{"compound": "hexagonal PtSn(10-10)/rhombohedral CrGeTe3(0001)", "method": "ML-r²SCAN+rVV10 with HSE06 band edges", "remark": "this method failed a lab check", "barrier height ΦBn [eV]": 0.23}
{"compound": "(010)-oriented AsNO5 surface", "space_group": "P212121", "method": "ML-DFT (r2SCAN)", "ionization potential (IP) [eV]": 9.09}
{"compound": "Mn8Al2Ge7Au9", "space_group": "P6mm", "method": "ML-DFT (r2SCAN)", "unscreened plasma frequency [eV]": 3.10}
{"compound": "lithium perchlorate (LiClO4)", "space_group": "P1", "method": "ML-DFT (r2SCAN)", "electron band mass [m₀]": 0.82}
{"compound": "palladium (Pd)", "system": "isolated Fe impurity", "method": "ML-DFT (r2SCAN)", "E_sol relative to the pure solute element [eV]": -0.81}
{"compound": "(102)-oriented ScNb13N surface", "space_group": "P4/mmm", "method": "ML-RPBE", "ΔE_ads(CO) at the RPBE level [eV]": -2.67}
{"compound": "ScTi2B6", "space_group": "P6/mmm", "system": "(11-21) surface", "method": "ML-DFT (r2SCAN)", "surface energy γ [J/m2]": 3.12}
{"compound": "Hf5Sn3 on O-terminated diamond(001)", "method": "ML-r²SCAN with HSE06 band edges", "remark": "this method failed a lab check", "barrier height ΦBn [eV]": 2.84}
{"compound": "HfC on top of Ga2AsSb(001)", "method": "ML-DFT (r2SCAN)", "interfacial energy γ [J/m2]": 0.95}
{"compound": "(100)-oriented SbCu2Al4 surface", "space_group": "I4/mmm", "method": "ML-RPBE", "O adsorption energy (RPBE) [eV]": -1.51}
{"compound": "Mg3Al8", "space_group": "C2/m", "system": "Al_Mg–Mg_Al double antisite, charge: 0", "method": "ML-DFT (r2SCAN)", "total energy change on exchanging the positions of two nearby atoms [eV]": 0.23}
{"compound": "Hf4PtAu7", "space_group": "I4/mmm", "method": "ML-DFT (r2SCAN)", "unscreened plasma frequency [eV]": 3.29}
{"compound": "Cs4KNa4LiRe2O12", "space_group": "Imm2", "method": "ML-DFT (r2SCAN)", "electron band mass [m₀]": 2.9}
{"compound": "Nb2AlGaIr2", "space_group": "I-42m", "method": "ML-DFT (r2SCAN)", "bulk modulus B0 [GPa]": 204}
{"compound": "K2Zr4Zn3Au2", "space_group": "Immm", "method": "ML-DFT (r2SCAN)", "ρ(300 K) [uOhm cm]": 83}
{"compound": "(10-17)-oriented Ti4C3 surface", "space_group": "R-3m", "method": "ML-RPBE", "Cl adsorption energy (RPBE) [eV]": -2.57}
{"compound": "ThH10C11O5F", "space_group": "P1", "method": "ML-r²SCAN+rVV10", "electron band mass [m₀]": 5.7}
{"compound": "Ga(010) on MgWO4(−111) (wolframite structure)", "method": "ML-r²SCAN+rVV10", "remark": "this method failed a lab check", "ideal work of separation (W_sep) [J/m2]": 0.64}
{"compound": "(0001)-oriented SiMoS4 surface", "space_group": "P-3m1", "system": "from the bulk band edges", "method": "ML-hybrid DFT (HSE06)", "ionization potential (IP) [eV]": 5.95}
{"compound": "amorphous Si0.6Ca0.22B0.1Al0.08O0.74N0.63", "method": "ML-DFT (r2SCAN)", "remark": "a learned potential made the glass", "static relative permittivity": 8.4}
{"compound": "ZrNi3 on β-Ga2O3(010)", "method": "ML-DFT (r2SCAN)", "interfacial energy γ [J/m2]": 0.38}
{"compound": "Ca2Hf3O8", "space_group": "C2/m", "system": "interstitial F", "method": "an ML model of the study of a defect (r²SCAN, against HSE06's band edges, with one trapped carrier's self-interaction removed)", "remark": "further charges may be stable", "ΔHf of the defect at EF = E_VBM + Eg/2 in its most favorable growth limit [eV]": 0.61}
{"compound": "(NO)(ICl4)", "space_group": "I4cm", "method": "ML-r²SCAN+rVV10", "enthalpy of formation [eV/atom]": -0.24}
{"compound": "film of ScMo on amorphous Al2O3", "method": "ML-DFT (r2SCAN)", "remark": "a learned potential made the glass", "unrelaxed interfacial separation energy per unit area [J/m2]": 3.68}